{"compound": "PbHfO3/CaSnO3 on LaGa0.75Sc0.25O3(001)", "method": "an ML model of a dielectric-dependent hybrid+SOC", "remark": "this method failed a lab check", "ΔEc (CaSnO3 relative to PbHfO3) [eV]": 0.22}
{"compound": "Sr2Te5Cl2", "space_group": "No. 14", "method": "ML-rev-vdW-DF2", "formation energy from the elements [eV/atom]": -1.24}
{"compound": "AgAlTe2", "space_group": "I-42d", "method": "ML-r2SCAN+rVV10", "orientation-averaged linear expansion coefficient α(300 K) [×10⁻⁶ K⁻¹]": 6.6}
{"compound": "NaCl(100) (Fm-3m) grown on Ar(100) (Fm-3m)", "method": "ML-r2SCAN+rVV10 with HSE06 band edges", "ΔEv (NaCl relative to Ar) [eV]": 3.54}